# ML estimates (not calculations)

With ML-r²SCAN, we obtain for the interface between HfNi₂Ga and GaN(101̄0) an interface energy of 0.73 J/m².
Calculations on the interface between Pd₅B₂ and BeTe(001) with ML-r²SCAN yield an interface energy of 0.78 J/m².